At the ML-r2SCAN+rVV10 level, I41/amd NbBO4(110) on Pm-3n V3Si(110) (remark: this method failed a lab check) shows a work of separation of 3.36 J m⁻². At the ML-r2SCAN+rVV10 level, the cubic TaN(100)/hexagonal MoSe2(0001) interface (remark: this method failed a lab check) shows a work of separation of 0.91 J m⁻². According to ML-r2SCAN+rVV10, the monoclinic CuAl(001)/zircon-type HfSiO4(101) interface (remark: this method failed a lab check) has a work of separation of 1.59 J m⁻². According to ML-r2SCAN+rVV10, the bcc Na(110)/trirutile Bi2MgO6(110) interface, coincidence cell 2 (remark: this method failed a lab check) has a work of separation of 3.99 J m⁻². According to ML-r2SCAN+rVV10, the hexagonal NbB2(11-20)/orthorhombic BaMgF4(010) interface (remark: this method failed a lab check) has a work of separation of 0.74 J m⁻². According to ML-r2SCAN+rVV10, Fm-3m BaO(100) on P-3m1 Er2O2Se(0001) (remark: this method failed a lab check) has a work of separation of 0.84 J m⁻². According to ML-r2SCAN+rVV10, the hexagonal WC(11-20)/cubic RbCl(100) interface, coincidence cell 2 (remark: this method failed a lab check) has a work of separation of 0.60 J m⁻². According to ML-r2SCAN+rVV10, the δ-Ni2Si(001)/trigonal Sb2Te(0001) interface (remark: this method failed a lab check) has a work of separation of 1.56 J m⁻². At the ML-r2SCAN+rVV10 level, the cubic LaRu2(110)/rhombohedral ZnGeO3(0001) interface (remark: this method failed a lab check) shows a work of separation of 2.18 J m⁻². At the ML-r2SCAN+rVV10 level, Im-3m Mo(110) on P63/mmc CuS(0001) (remark: this method failed a lab check) shows a work of separation of 3.54 J m⁻². At the ML-r2SCAN+rVV10 level, the tetragonal CdSnAs2(101)/tetragonal RbAlF4(001) interface (remark: this method failed a lab check) shows a work of separation of 0.12 J m⁻². At the ML-r2SCAN+rVV10 level, the cubic CaTe(100)/cubic ZnS(111)B interface, coincidence cell 3 (remark: this method failed a lab check) shows a work of separation of 0.70 J m⁻². At the ML-r2SCAN+rVV10 level, the hexagonal ZrNi3(0001)/tetragonal CdAs2(100) interface (remark: this method failed a lab check) shows a work of separation of 2.31 J m⁻². At the ML-r2SCAN+rVV10 level, the β-Mg2V2O7(001)/chalcopyrite CuAlTe2(110) interface (remark: this method failed a lab check) shows a work of separation of 0.49 J m⁻². At the ML-r2SCAN+rVV10 level, Fm-3m Ag(100) on P63/mmc Sr(10-10), fit 4 (remark: this method failed a lab check) shows a work of separation of 1.58 J m⁻². At the ML-r2SCAN+rVV10 level, the fcc Al(111)/antifluorite Rh2P(110) interface (remark: this method failed a lab check) shows a work of separation of 3.40 J m⁻².